Surrogate-model predictions

## hexagonal TiSe(10-10) on a bcc W(100) substrate
estimated r2SCAN+rVV10 results
work of separation per unit area: 3.5 J/m²